Th<sub>2</sub>NiSnS<sub>6</sub> (R3m) was studied in ML-DFT-r2SCAN, where its ε<sub>elec</sub> from r2SCAN equals 9.1. Within ML-DFT-HSE06, calcium ferrite (CaFe<sub>2</sub>O<sub>4</sub>) (Fd-3m) is found to have an electronic contribution to the dielectric constant of 4.36. Bi(HTeO3)(TeO3) (Cc) was studied in ML-DFT-HSE06, where its electronic contribution to the dielectric constant equals 4.33. KLa(CO<sub>3</sub>)<sub>2</sub> (C2/c) was studied in ML-DFT-HSE06, where its electronic contribution to the dielectric constant equals 2.63. Rb4SrCaNi2F12 (P4/mmm) was studied in ML-DFT-HSE06, where its electronic contribution to the dielectric constant equals 2.16. strontium sulfoaluminate (Sr<sub>4</sub>Al<sub>6</sub>O<sub>12</sub>(SO<sub>4</sub>)) (I-4) was studied in ML-DFT-HSE06, where its electronic contribution to the dielectric constant equals 2.43. BaYScZrO<sub>6</sub> (R3) was studied in ML-DFT-HSE06, where its electronic contribution to the dielectric constant equals 4.04. Within ML-r²SCAN+U and HSE06, SnVBiO<sub>6</sub> (P6<sub>3</sub>mc) is found to have an electronic contribution to the dielectric constant of 5.40. TiP2O7 (I222) was studied in ML-DFT-HSE06, where its electronic contribution to the dielectric constant equals 3.20. LiSr<sub>3</sub>AlSb<sub>2</sub>O<sub>2</sub> (P2/m) was studied in ML-DFT-r2SCAN, where its ε<sub>elec</sub> from r2SCAN equals 6.67. NiSc<sub>2</sub>Br<sub>12</sub> (P-1) was studied in ML-DFT-HSE06, where its electronic contribution to the dielectric constant equals 5.45. Within ML-HSE06, on the structure from r²SCAN, ordered Sn<sub>0.125</sub>Si<sub>0.875</sub>O<sub>2</sub> (R3m) is found to have an electronic contribution to the dielectric constant of 2.25. Ca10Zn10W6ON24Te (P3) was studied in ML-DFT-r2SCAN, where its ε<sub>elec</sub> from r2SCAN equals 5.60. Within ML-DFT-r2SCAN, Sr<sub>6</sub>ZrH<sub>2</sub>I<sub>2</sub>N<sub>4</sub> (P2<sub>1</sub>/m) is found to have an ε<sub>elec</sub> from r2SCAN of 4.67. MgSrSiO<sub>4</sub> (Cmcm) was studied in ML-DFT-r2SCAN, where its electronic contribution to the dielectric constant equals 3.00. RbCoHfS<sub>3</sub> (P2<sub>1</sub>/m) was studied in ML-DFT-r2SCAN, where its electronic contribution to the dielectric constant equals 6.93. Within ML-DFT-HSE06, AlO(NO<sub>3</sub>) (P2<sub>1</sub>/c) is found to have an electronic contribution to the dielectric constant of 2.47. Within ML-DFT-HSE06, Lu<sub>8</sub>O<sub>11</sub> (P1) is found to have an electronic contribution to the dielectric constant of 4.26. RbBPO<sub>4</sub>F (Cc) was studied in ML-DFT-HSE06, where its electronic contribution to the dielectric constant equals 2.25. NaZn<sub>2</sub>Ga<sub>2</sub>AgSe<sub>6</sub> (C2/m) was studied in ML-DFT-HSE06, where its electronic contribution to the dielectric constant equals 5.98. Within ML-DFT-HSE06, MgMnSn<sub>2</sub>O<sub>6</sub> (C2/c) is found to have an electronic contribution to the dielectric constant of 3.65. Within ML-DFT-r2SCAN, LaSe2 (P21/c) is found to have an electronic contribution to the dielectric constant of 11.8. BaCaMgAsP (Cmc2<sub>1</sub>) was studied in ML-DFT-HSE06, where its electronic contribution to the dielectric constant equals 7.51. Within ML-DFT-r2SCAN, C<sub>18</sub>H<sub>14</sub>O<sub>4</sub> (P-1) is found to have an ε<sub>elec</sub> from r2SCAN of 3.17. Within ML-DFT-r2SCAN, Mg<sub>2</sub>Ga<sub>5</sub>Si<sub>3</sub>P<sub>9</sub> (C2/m) is found to have an ε<sub>elec</sub> from r2SCAN of 10.0. Within ML-DFT-r2SCAN, Ba<sub>3</sub>Ag<sub>6</sub>Sn<sub>5</sub>Se<sub>12</sub>S<sub>4</sub> (Cc) is found to have an ε<sub>elec</sub> from r2SCAN of 6.96. Within ML-DFT-HSE06, Y<sub>3</sub>AgSiS<sub>7</sub> (P6<sub>3</sub>) is found to have an electronic contribution to the dielectric constant of 6.47. Within ML-r²SCAN and HSE06, FeCaSeF (P4/nmm) is found to have an electronic contribution to the dielectric constant of 6.00. Na<sub>2</sub>LaSbSe<sub>4</sub> (C2) was studied in ML-DFT-r2SCAN, where its ε<sub>elec</sub> from r2SCAN equals 7.76. Within ML-DFT-HSE06, La<sub>3</sub>Y<sub>9</sub>In<sub>3</sub>GaS<sub>24</sub> (P-1) is found to have an electronic contribution to the dielectric constant of 5.88. Within ML-DFT-r2SCAN, Cu<sub>2</sub>HgSiSeS<sub>3</sub> (Cm) is found to have an ε<sub>elec</sub> from r2SCAN of 8.9. Within ML-DFT-r2SCAN, CrTa<sub>6</sub>O<sub>16</sub> (Pm) is found to have an electronic contribution to the dielectric constant of 5.55.